ML estimates for real and hypothetical materials (not simulated directly).

Calculations on Bi₃NbO₉Zr (space group P2₁, No. 4) with ML-r2SCAN yield a conduction-band polaron binding energy of 180 meV. Calculations on Ba₆HfO₈ (space group Fm3̄m, No. 225) with ML-r2SCAN yield a conduction-band polaron binding energy of 157 meV. Calculations on Ac₂PbS₄ (space group I4̄2d, No. 122) with ML-r2SCAN+rVV10 and r2SCAN yield a conduction-band polaron binding energy of 52 meV. Calculations on skutterudite As₃Ir with ML-r2SCAN yield a conduction-band polaron binding energy of 5 meV.